Estimates, from a fitted model

# ML-estimated formation enthalpy [eV atom⁻¹]; ML-estimated average volume per atom [Å³]
K₂CdBr₄ [Pna2₁], -1.64 34.0
Ag3PSe3, -0.15 22.8
IrClF, -0.87 17.48
Pd₂C, 0.10 12.29
Cu₃Bi, 0.06 15.75
BaTm4V2O12, -3.41 13.58
LuO₂, -3.35 12.09
F7NbSn, -2.89 14.13
Ta₃Ge, -0.24 17.09
Sc₂Ca₃Te₆, -1.61 30.7
Eu₂NbFeO₆, -2.95 12.49
Ba₃NbF₁₁, -3.90 15.64
SrAs₂F₁₂, -2.67 14.48
NdErSe₃, -2.12 25.6
MoN₆ [Pnma], 0.51 14.55
Ru₃Cu [I4̄2m], 0.09 13.28
NdBr₅, -1.51 35.0
cadmium nitride, 0.25 15.48
Ge₃Bi₂S₆ [R3̄m], -0.40 23.1
TeBr, -0.25 33.5
platinum(III) oxide, -0.52 11.79
NbH₅ [P2₁/c], 0.05 7.86
Tb2Te3, -1.60 30.9
MgNi [P2₁3], -0.15 14.65
GeBi₄O₇, -1.36 15.27
SrCd(CO₃)₂, -2.03 12.44
Ce₂In₅Sn₃Au₉, -0.45 21.4
KNd5Sb4, -1.14 31.5
GdDy₃Br₁₂, -2.16 32.8
Li₁₅Ge₄, -0.34 15.98
tricobalt phosphide, -0.40 10.94
Fe₃AlC, -0.16 10.70